Estimates, from a fitted model

# ML-estimated mean atomic volume [Å³]; ML-estimated bulk modulus B [gigapascals]; ML-estimated heat of formation [eV/atom]
Rb3InP2, 35.5, 20.1, -0.50
Ag2Si3H12ClO6, 11.25, 20.5, -0.96
LiZr2V3O12 (R-3c), 14.51, 76, -2.85
Cs2IrBr6, 33.5, 12.1, -1.19
Eu3Sn5, 28.6, 45.1, -0.70
BaIrAs2O8 (C2/m), 14.34, 58, -1.72
TlSi7H4Br3O (P-1), 21.7, 15.5, -0.45
PrCoS3Al2, 19.07, 75, -1.30
Ta2Cu, 15.99, 200, 0.02
Rb3AgV4H2O13, 15.29, 36.8, -2.08
In6CoTe2, 25.2, 49.2, -0.21
SrCs6C4F7, 24.9, 23.0, -2.11
GdH2BrO2, 13.12, 57, -2.21
Ba3Bi10Cl2O17 (C2/c), 19.19, 43.3, -1.65
BaCoBi2O5, 15.94, 62, -1.69
In2FeBr9, 31.8, 13.4, -0.91
SmSbCuO, 18.37, 93, -1.77
Ba(BSe2)2, 24.1, 27.6, -0.88
Cs6SeI4, 48.4, 12.3, -1.65
K3.8Li0.2In2Si8O21, 14.19, 62, -2.85
Lu(GaNi)2, 15.68, 118, -0.59
C2H8PS4N4F (Cc), 13.06, 10.4, -0.30
YKTiO4 (P4/nmm), 13.66, 106, -3.31
cesium tetrabromogallate (Pnma), 37.6, 10.0, -1.50